Rough figures, taken from calculations and perturbed at random

Calculations on migration of the lithium interstitial in ordered zinc blende SiGe (+1 charge state) with approximate HSE06 hybrid DFT yield a ΔE_m for 3D migration of 0.03 eV.